Crystal; Method; Remark; Conduction band offset (AlP relative to In0.875Ga0.125As0.5625P0.4375) [eV]
In0.875Ga0.125As0.5625P0.4375–AlP heterointerface grown on InP(001); ML-HSE06 with spin–orbit coupling; this method failed a lab check; 0.22